a film of hexagonal CdS(10$\bar{1}$0) on Rb$_{2}$O(100), fit 2 was studied in ML-r²SCAN+rVV10 with HSE06 band edges, where its valence offset (film less substrate) equals -1.93 eV.
Within ML-r²SCAN+rVV10, a (0 1 0) slab of monoclinic Fe$_{2}$Pb$_{3}$S$_{6}$ (C2/m) (from the bulk band edges) is found to have an ionization potential of 5.36 eV.